- BaCoCuAs₂ [I4̄m2]: ML-r2SCAN spin polarisation of the current 39 %
- Ca₄In₁₂Ir₇Rh [P2/m]: ML-r2SCAN spin polarisation of the current 8 %